Machine-learning estimates.

We ran ML-HSE06 on Cr₈Mn₃NiS₁₆ (R3m) and found that its predicted band gap is 1.51 eV.
We ran ML-r2SCAN+rVV10 on CdCs₂GeS₄ (I-42m) and found that its shear modulus is 13.1 GPa.